Ba7NiBi3AuF9 in I4/mmm, no. 139, (1 0 5) face / ML-r²SCAN+rVV10 / γ_surf: 0.61 J/m2
SrLaTiN3 in P4/nmm, no. 129 / ML-DFT (r2SCAN) / formation enthalpy: -1.58 eV atom⁻¹
Mo3Ga(100)/boron arsenide (110) contact / ML-r²SCAN+rVV10 with HSE06 band edges (remark: this method failed a lab check) / φ_Bn: 1.31 eV
LiBe4P3 in Cm, no. 8, Eu_Li, Δμ at the growth limit of lowest defect ΔH_f / ML-r²SCAN with HSE06 band edges (remark: further charges may be stable) / formation energy for E_F in the middle of the band gap: 1.93 eV